Estimated by a model fitted to DFT

According to ML-predicted HSE06, substitutional O on the Hf site with Sn on the Hf sublattice as its nearest neighbour in monoclinic HfO2 (remark: shallow levels aren't counted) has a transition level above valence band (+2/+1) of 0.96 eV.
According to ML-predicted HSE06, Mn on the Al sublattice directly beside the N interstitial in wurtzite AlN (P63mc) (remark: shallow levels aren't counted) has a transition level above valence band (+1/0) of 1.63 eV.